Surrogate-model predictions

ML-HSE06 predicts that a complex of a substitutional Cl impurity at the N site and a Ga vacancy defect in α-gallium nitride has a binding energy E$_b$ (neutral pair from neutral constituents, energy cost of separating the pair) of 6.89 eV.
ML-estimated HSE06 gives a complex of a substitutional C impurity at the N site and a substitutional Fe impurity at the Al site in wurtzite aluminum nitride a binding energy E$_b$ (C$_\text{N}$′ + Fe$_\text{Al}$′ → (C$_\text{N}$-Fe$_\text{Al}$)′′, energy cost of separating the pair) of -0.71 eV.